Approximate values from a learned model for possibly hypothetical materials (not simulated directly):

| Formula | Space group | System | Functional | Wavenumber below which vibrational modes carry 90% of the heat current [cm^-1] |
|---|---|---|---|---|
| SrSiBr₃Cl₂ | P2₁/c | at T = 300 K | ML-r2SCAN+rVV10 | 81 |
| SrZnSc₂O₅ | C2 | at T = 300 K | ML-DFT-r2SCAN | 264 |
| Na2MgO2 | Ibam | at 300 K | ML-DFT-r2SCAN | 351 |
| BaCaSnCl₆ | P3̄1c | at T = 300 K | ML-r2SCAN+rVV10 | 103 |
| Mg₃₂PbSe₂₈S₆ | I4̄ | at T = 300 K | ML-r2SCAN+rVV10 | 83 |
| Pb₃YInS₆ | Cm | at T = 300 K | ML-r2SCAN+rVV10 | 145 |
| Mg₁₀Be₁₅Se₅S₁₂O₈ | P4/nmm | at T = 300 K | ML-DFT-r2SCAN | 290 |
| Ca₃PdP₂ | Pnma | at T = 300 K | ML-r2SCAN+rVV10 | 150 |
| Ba3Ga2As4 | C2/c | at 300 K | ML-r2SCAN+rVV10 | 90 |
| Ga₃AgGeO₇ | P1 | at T = 300 K | ML-DFT-r2SCAN | 213 |
| GdI3 | P-31m | at 300 K | ML-r2SCAN+rVV10 | 67.4 |
| VBiO₅ | P4/n | at T = 300 K | ML-r2SCAN+U+rVV10 | 255 |
| YCrIn₂S₆ | Pnma | at T = 300 K | ML-DFT-r2SCAN | 116 |
| Hf₁₅VO₃₂ | P1 | at T = 300 K | ML-DFT-r2SCAN | 169 |
| Zn₅Tl₂S₈ | I4̄m2 | at T = 300 K | ML-DFT-r2SCAN | 94 |
| GdRuO₄ | C2/c | at T = 300 K | ML-r2SCAN+rVV10 | 199 |
| SrMg₂F₆ | P3̄1m | at T = 300 K | ML-DFT-r2SCAN | 212 |
| ordered Ba₀.₅Sr₀.₅Sm₂CuO₅ | Pm | at T = 300 K | ML-DFT-r2SCAN | 219 |
| Br₂Co(SO₄)₂(TeO₃)₂ | P1̄ | at T = 300 K | ML-r2SCAN+U | 219 |
| Rb₂NaPuO₄ | P2/m | at T = 300 K | ML-DFT-r2SCAN | 256 |
| ordered KGa₀.₅Al₀.₅GeS | C2 | at T = 300 K | ML-DFT-r2SCAN | 129 |
| Cr₄Co₂O₉ | C2 | at T = 300 K | ML-r2SCAN+U | 203 |
| ordered Ba₀.₂Ca₀.₈S | Immm | at T = 300 K | ML-r2SCAN+rVV10 | 164 |
| In2Mo3O12 | C2/c | at 300 K | ML-DFT-r2SCAN | 231 |
| KBiS2 | R-3m | at 300 K | ML-r2SCAN+rVV10 | 140 |
| Sr₄PbO₆ | R3̄c | at T = 300 K | ML-DFT-r2SCAN | 179 |
| La₂HfMnSi₂As₂Se₈ | C2 | at T = 300 K | ML-DFT-r2SCAN | 83 |
| TiAt₄Ru₂Cl₃ | Pnnn | at T = 300 K | ML-r2SCAN+U+rVV10 | 79 |
| CaRu₂(P₂O₇)₂ | Cmmm | at T = 300 K | ML-DFT-r2SCAN | 243 |
| YbP3O9 | Cc | at 300 K | ML-DFT-r2SCAN | 227 |
| BiCaS₂Br | C2/m | at T = 300 K | ML-DFT-r2SCAN | 164 |
| AsTeSe2 | P1 | at 300 K | ML-r2SCAN+rVV10 | 89 |